| Compound | Symmetry | Theory | Reflectance (λ = 633 nm) [%] |
|---|---|---|---|
| AgPdSb4 | P21/c | ML-r2SCAN+rVV10 | 64.0 |